Estimated by a model fitted to DFT

Q: What does ML-estimated HSE06 give for interstitial Ba in the +2 charge state in SiC in F-43m (3C)?
A: The migration enthalpy is 2.4 eV.

Task: estimate the estimated r2SCAN result for the Co interstitial [+2] in Si in Fd-3m (diamond-cubic).
Answer: long-range migration barrier 0.58 eV